Estimates from a network trained on simulations (not simulated directly)

Q: What does ML-r2SCAN+rVV10 give for Ba2Rh3Bi4 [Fmmm]?
A: The plasma frequency ωp is 2.28 eV.

Q: What does ML-r²SCAN give for Y2Al13Si9Ge [P21/m]?
A: The plasma frequency ωp is 3.14 eV.

Q: What does ML-r²SCAN give for trigonal AlInCaGe2 [P3m1]?
A: The plasma frequency ωp is 1.27 eV.

Q: What does ML-r²SCAN give for Nd2MgO2 [I4/mmm]?
A: The Drude plasma frequency calculated with r2SCAN is 3.35 eV.